ML-DFT (r2SCAN) predicts that AlHfC (space group #51) has a room-temperature resistivity of 20.6 μΩ·cm. ML-DFT (r2SCAN) gives ordered TiSb₀.₅P₀.₅ (space group #194) a room-temperature resistivity of 30.8 μΩ·cm. ML-DFT (r2SCAN) gives Co₂Ru₂Pr (space group #139) a room-temperature resistivity of 42.6 μΩ·cm. ML-DFT (r2SCAN) gives Ir₉Co₃InAl₃Sc₃ (space group #200) a room-temperature resistivity of 17.3 μΩ·cm. ML-DFT (r2SCAN) gives InCu₂Zr₂ (space group #127) a room-temperature resistivity of 59 μΩ·cm. ML-DFT (r2SCAN) predicts that Sr2Ti2Te6Pt5 (space group Imma) has a room-temperature resistivity of 152 μΩ·cm. ML-DFT (r2SCAN) gives Fe₁₀Ga₂Al₂Si₉ (space group #160) a room-temperature resistivity of 37.2 μΩ·cm. ML-DFT (r2SCAN) gives InScB (space group #15) a room-temperature resistivity of 20.4 μΩ·cm. ML-DFT (r2SCAN) predicts that FeNiCuKrS₄ (space group #147) has a room-temperature resistivity of 92 μΩ·cm. ML-DFT (r2SCAN) predicts that tin triphosphide (SnP₃) (space group #166) has a room-temperature resistivity of 29.0 μΩ·cm. ML-DFT (r2SCAN) predicts that CaB2C16 (space group Cm) has a room-temperature resistivity of 18.4 μΩ·cm. ML-PBEsol with spin–orbit coupling gives TaSi3 (space group Cmcm) a room-temperature resistivity of 23.5 μΩ·cm. ML-DFT (r2SCAN) predicts that ordered Mg₀.₂₅Zn₀.₇₅Au (space group #146) has a room-temperature resistivity of 12.5 μΩ·cm. ML-DFT (r2SCAN) predicts that Al₄CoSr (space group #51) has a room-temperature resistivity of 26.7 μΩ·cm. ML-PBEsol with spin–orbit coupling gives La5Ti3Zn11Ni3Ag (space group P4/mmm) a room-temperature resistivity of 100 μΩ·cm. ML-DFT (r2SCAN) gives Ce3HfAl7NiRh9 (space group Fmmm) a room-temperature resistivity of 43.2 μΩ·cm. ML-DFT (r2SCAN) gives Co₄HfGe₆ (space group #121) a room-temperature resistivity of 60 μΩ·cm. ML-DFT (r2SCAN) predicts that V₂ZrC₃ (space group #164) has a room-temperature resistivity of 71 μΩ·cm. ML-DFT (r2SCAN) predicts that Ti2ZnB2Te2Ir6 (space group Pmma) has a room-temperature resistivity of 39.0 μΩ·cm. ML-DFT (r2SCAN) predicts that NiFe₄W (space group #216) has a room-temperature resistivity of 38.3 μΩ·cm. ML-DFT (r2SCAN) gives LuCrN2 (space group P4/mmm) a room-temperature resistivity of 44.0 μΩ·cm. ML-DFT (r2SCAN) predicts that Au₃Zn₂Mg₃Ca₂Sr₅ (space group #65) has a room-temperature resistivity of 43.9 μΩ·cm. ML-PBEsol with spin–orbit coupling gives RuNi₃Sc₄ (space group #229) a room-temperature resistivity of 10.3 μΩ·cm. ML-PBEsol with spin–orbit coupling gives TeZr₂C₃ (space group #13) a room-temperature resistivity of 36.6 μΩ·cm. ML-DFT (r2SCAN) predicts that Ti₂RhTe₄ (space group #12) has a room-temperature resistivity of 127 μΩ·cm. ML-DFT (r2SCAN) gives MgNaN₁₂ (space group #71) a room-temperature resistivity of 51 μΩ·cm. ML-DFT (r2SCAN) gives Ga₅MnTh₁₂Y₃Ge (space group #81) a room-temperature resistivity of 155 μΩ·cm. ML-DFT (r2SCAN) predicts that CrNb₂BC₂ (space group #166) has a room-temperature resistivity of 53 μΩ·cm. ML-DFT (r2SCAN) predicts that RhHf₂As (space group #11) has a room-temperature resistivity of 47 μΩ·cm. ML-DFT (PBEsol) predicts that MnNi₂Si (space group #123) has a room-temperature resistivity of 27.4 μΩ·cm. ML-DFT (PBEsol) gives Cu₃Mg₂Ge (space group #213) a room-temperature resistivity of 12.8 μΩ·cm. ML-DFT (r2SCAN) predicts that Hf₃N₂ (space group #166) has a room-temperature resistivity of 30.4 μΩ·cm.